Compound & Space group & Case & Functional & Remark & Result \\
\hline
amorphous Sb89Al11 oxide & - & - & an ML model of a learned potential & - & density 4.29 g/cm³ \\
YTa$_{3}$V$_{2}$C$_{5}$ & P$\bar{6}$ & (11$\bar{2}$0) surface plane & ML-RPBE & - & adsorption energy of Cl by RPBE -2.47 eV \\
amorphous Si48Ba38P14 oxide & - & - & ML-r2SCAN+rVV10 & a learned potential made the glass & Young's modulus 48.6 GPa \\
LiBiTe & P2$_{1}$/c & (010) surface plane, from the bulk band edges & ML-HSE06 & - & ionization energy 4.77 eV \\
1L SnS/TaN (100) & - & - & ML-r2SCAN+rVV10 & - & unrelaxed work of separation 2.64 J/m² \\
Zn$_{2}$HfIn & I4/mmm & (112) surface plane & ML-RPBE & - & adsorption energy of CO by RPBE -1.44 eV \\
Pm-3n W(110) on Fdd2 Sr3As4(110) & - & - & ML-r2SCAN+rVV10 with HSE06 band edges & this method failed a lab check & electron barrier 0.40 eV \\
ErCoGa$_{5}$ & P4/mmm & - & ML-r2SCAN, quasi-harmonic to first order & - & mean linear thermal expansion at 300 K by r2SCAN 13.7 10⁻⁶/K \\
ScZn on InAs(110) & - & - & ML-r2SCAN with HSE06 band edges & this method failed a lab check & electron barrier -0.56 eV \\
Cmcm ScGe(001) on Pca21 ZrO2(110) & - & - & ML-r2SCAN+rVV10 with HSE06 band edges & this method failed a lab check & electron barrier 1.26 eV \\
Sc$_{2}$Zn$_{3}$Cu$_{4}$O$_{10}$ & P$\bar{1}$ & neutral scandium vacancy, at the Sc-rich extreme & ML-r2SCAN & - & formation energy 11.83 eV \\
amorphous As53Sr32Ti15 oxynitride with 37% N & - & - & ML-r2SCAN & a learned potential made the glass & predicted gap with tail states 2.33 eV \\